ML-r2SCAN+rVV10 with HSE06 band edges gives WP<sub>2</sub> (111) on an AlInN<sub>2</sub> (100) [wurtzite (11-20)] substrate, coincidence cell 2 (remark: this method failed a lab check) an electron barrier of 0.33 eV.
ML-hybrid DFT (HSE06) predicts that Ba<sub>2</sub>YTaO<sub>6</sub> (P-1) has an estimated band gap of 5.06 eV.
an ML model of the study of a defect (r2SCAN+rVV10, against HSE06's band edges) predicts that an interstitial hydrogen atom (H<sub>i</sub>) in Ba<sub>3</sub>Al<sub>2</sub>Sb<sub>4</sub> (Pnma) (remark: further charges may be stable) has a defect's formation energy in mid-gap, under the growth that favours it of 1.00 eV.
ML-DFT (r2SCAN) gives Li<sub>15</sub>Sn<sub>2</sub>GeP<sub>9</sub> (P2<sub>1</sub>2<sub>1</sub>2<sub>1</sub>) a shear modulus of 32.5 GPa.